# Predictions of a model fitted to DFT for real and hypothetical materials

A neutral missing O atom (VO) in orthorhombic CuSnO3 [Pmma, No. 51] (O-rich) was studied in ML-r2SCAN+rVV10, where its formation energy E_f equals 3.21 eV.
Within ML-r2SCAN, over all directions, orthorhombic CsNdRuS4 [Immm, No. 71] is found to have an average electron effective mass of 1.55 m₀.
Within ML-r2SCAN+rVV10 with HSE06 band edges, Fm-3m Al(111) on P212121 BaSiO3(001) (remark: this method failed a lab check) is found to have a φ_Bn of 1.34 eV.
Within ML-HSE06 hybrid DFT, Al on Ge's site in BaGeSiS4 [P21/m] (remark: further charges may be stable) is found to have an acceptor level (0/1-) above E_v of 2.48 eV.
Within ML-r2SCAN+rVV10 with HSE06 band edges, ZrS2(0001) grown on AgScO2(0001) is found to have a band offset VBM(ZrS2) − VBM(AgScO2) of -0.73 eV.
A La-for-Hg substitution (LaHg) in triclinic Cs2HgSiTe4 [P-1, No. 2] (at the defect's most favorable μ limit) was studied in ML-r2SCAN+rVV10 with HSE06 band edges (remark: further charges may be stable), where its formation energy with the Fermi level at midgap equals 1.54 eV.
Within ML-r2SCAN meta-GGA, iron in silver at 400 K is found to have a GB segregation free energy of -0.09 eV.
Ba2HgTeO6 [R-3] was studied in ML-r2SCAN meta-GGA, where its estimated VBM–CBM gap equals 0.80 eV.
Within ML-r2SCAN meta-GGA, the (10-12) facet of hexagonal LiPdGe [P63/mmc, No. 194] is found to have an electron work function of 4.00 eV.
monoclinic ordered SrHf0.5Zr0.5SeS2 [P21/c, No. 14] was studied in ML-r2SCAN meta-GGA, where its electronic dielectric permittivity ε_el (r2SCAN meta-GGA) equals 7.75.
bilayer HfTeSi was studied in ML-r2SCAN+rVV10 (remark: this method failed a lab check), where its work of separation W_sep equals 0.432 J/m^2.
The (001) surface of Os2ON2 [C2/m] was studied in ML-r2SCAN+rVV10, where its surface energy equals 1.39 J/m^2.
ZrNi3 on AlGaSb2(110) was studied in ML-r2SCAN with HSE06 band edges (remark: this method failed a lab check), where its φ_Bn equals 0.35 eV.
monoclinic Rb3LaAc2S6 [C2/m, No. 12] was studied in ML-r2SCAN+rVV10, where its effective mass of a hole (m*_h) equals 2.05 m₀.
Within ML-r2SCAN meta-GGA, the (100) facet of monoclinic InTaO4 [P2/c, No. 13] is found to have a surface energy of 1.25 J/m^2.
Na4CrCuSn2Te8 [P-1] was studied in ML-HSE06 hybrid DFT, where its estimated VBM–CBM gap equals 0.76 eV.
A neutral missing Sn atom (VSn) in monoclinic Ca5SnTe6 [C2/m, No. 12] (Sn-rich) was studied in ML-r2SCAN+rVV10, where its formation energy E_f equals 1.86 eV.
Within ML-r2SCAN meta-GGA, the interface between Hf5Si3 and Si(001), with segregated Y is found to have a specific interfacial energy of 0.61 J/m^2.
A neutral O vacancy in Be3AlV2O8 [P21/m] (O-rich) was studied in ML-r2SCAN+U, where its formation energy E_f equals 5.87 eV.
Within ML-r2SCAN meta-GGA, triclinic Ba3BeO4 [P1, No. 1] (300 K) is found to have an isotope-pure lattice thermal conductivity (LTC) of 1.11 W m-1 K-1.
monoclinic Al3AsSe3 [Cm, No. 8] (300 K) was studied in ML-r2SCAN+rVV10, where its isotope-pure lattice thermal conductivity (LTC) equals 12.0 W m-1 K-1.
Within ML-r2SCAN meta-GGA, triclinic LaGaFeTe12S2O24 [P-1, No. 2] (300 K) is found to have an isotope-pure lattice thermal conductivity (LTC) of 0.99 W m-1 K-1.
Within ML-r2SCAN meta-GGA, WTi3 [Cmmm] is found to have an intraband plasma frequency of 4.75 eV.
Within ML-r2SCAN+rVV10 with HSE06 band edges, Li on Ga's site in AgMgGaTe3 [I-42d] (in the growth that favours it most) (remark: further charges may be stable) is found to have a formation energy with the Fermi level at midgap of 0.81 eV.